Estimates, from a fitted model

Columns: ML-estimated formation energy [eV per atom]; ML-estimated melting point [K]; ML-estimated elastic modulus [GPa]; ML-estimated shear modulus G [GPa]; ML-estimated Debye temperature θ_D [K]
K3AlH6 -0.32, 804, 35, 14.8, 378
Zn2CO4 -1.74, 1260, 90, 32.7, 396
Co2Si2Te12H6O27 -1.29, 910, 65, 25.9, 301
Cs6NaPr2ErCl16 -2.51, 1060, 24, 9.4, 170
Na10PW3N3O12 -1.92, 1112, 61, 24.3, 332
Sr3GeO5 -2.91, 2109, 100, 43.6, 384
MgNi -0.15, 1271, 100, 39.9, 396
Zr1.03S0.25Se1.75 -1.54, 1541, 59, 24.4, 225